Surrogate-model predictions for real and hypothetical materials (not simulated directly):

We ran ML-r2SCAN+rVV10 on LaCuO₂(011̄2) (R3̄m)/GaAs(100) (F4̄3m) (remark: this method failed a lab check) and found that its work of separation is 0.87 J/m².
We ran ML-r2SCAN+rVV10 with HSE06 band edges on P on S's site in ZrS3 (P21/m) (in the growth that favours it most) (remark: further charges may be stable) and found that its formation energy with Fermi level in mid gap is 1.63 eV.
We ran ML-r2SCAN on tetragonal Ga₃Pt₄Y₂As (P4̄m2) and found that its plasma frequency is 4.15 eV.
When amorphous S₀.₈Sn₀.₁₄Te₀.₀₄As₀.₀₂ is calculated with ML-r2SCAN+rVV10 (remark: a learned potential made the glass), the Young's modulus is 15.0 GPa.
We ran ML-r2SCAN on MgBe3Al8Se4S12 (Fd-3m) and found that its shear modulus is 54 GPa.
When C8H18Sc2O9 (P-1) is calculated with ML-r2SCAN+rVV10, the energy of formation is -0.95 eV/atom.
When amorphous Tm0.8Nb0.2O1.7 on 4H-SiC is calculated with ML-r2SCAN with hybrid band edges (remark: a learned potential made the glass; this method failed a lab check; 4f levels left out), the electron barrier is -0.02 eV.
We ran ML-DD-RSH-CAM on a K self-interstitial (Kᵢ) in rhombohedral LaKS₂ (R3̄m) (remark: further charges may be stable) and found that its transition level above valence band (+1/0) is 4.17 eV.
When crystalline NbVN2 on amorphous HfO2 is calculated with ML-r2SCAN (remark: a learned potential made the glass; this method failed a lab check), the effective work function is 3.80 eV.
We ran ML-r2SCAN, quasi-harmonic to first order on rhombohedral Sc₃Lu₁₀B₁₄O₄ (R3̄m) and found that its mean linear thermal expansion at 300 K by r2SCAN is 7.8 10⁻⁶/K.
When Hf6Ti6N7 (R-3m) is calculated with ML-r2SCAN, the shear modulus is 123 GPa.
When Pmc21 AlGaN2(010) [wurtzite (10-10)] on P31c Si3N4(10-10) is calculated with ML-r2SCAN+rVV10 with HSE06 band edges, the valence offset (film less substrate) is -0.54 eV.
We ran ML-r2SCAN+rVV10 with HSE06 band edges on AgBr(110) (Fm3̄m) deposited on ZnPdF₆(011̄2) (R3̄) and found that its valence offset (film less substrate) is 3.07 eV.
When monoclinic C₈H₈HgN₂O₆ (P2₁/c) is calculated with ML-r2SCAN+rVV10, the energy of formation is -0.47 eV/atom.
We ran ML-r2SCAN with HSE06 band edges on Ga on Sn's site in SnTe3O8 (Ia-3) (remark: further charges may be stable) and found that its transition level above valence band (0/-1) is 0.93 eV.
When amorphous Nb₀.₇₆B₀.₁₆Ti₀.₀₈ is calculated with ML-r2SCAN (remark: a learned potential made the glass), the formation energy is 0.00 eV/atom.
When an amorphous Al₀.₈Tm₀.₂O₁.₅ gate dielectric on GaN is calculated with ML-r2SCAN with hybrid band edges (remark: a learned potential made the glass; this method failed a lab check; 4f levels left out), the electron barrier is 2.33 eV.
We ran ML-r2SCAN+rVV10 on hexagonal SnY₄Te₂As (P6̄m2) and found that its estimated band gap is 0.00 eV.
We ran ML-r2SCAN+rVV10 on Cu3Au(111) on LaGaO3(120) (orthorhombic perovskite structure) (remark: this method failed a lab check) and found that its work of separation is 1.05 J/m².
We ran ML-r2SCAN+rVV10 with HSE06 band edges on InGaSb₂(001) (P4̄m2) [zincblende (100)] deposited on SnO₂(100) (P4₂/mnm) and found that its valence offset (film less substrate) is 3.64 eV.
We ran ML-r2SCAN on rhombohedral Ga₄Cu₂NiY (R3̄m) and found that its estimated band gap is 0.00 eV.
When tetragonal AuRh₂Zr₃ (P4/mmm) is calculated with ML-r2SCAN, the energy of formation is -0.69 eV/atom.
When SrNb2Sb2O11 (Pnnm) is calculated with ML-r2SCAN+rVV10, the bulk modulus is 119 GPa.
When amorphous Ta71N29 at 2.565 g/cm³ is calculated with ML-r2SCAN (remark: a learned potential made the glass), the static dielectric constant is 17.7.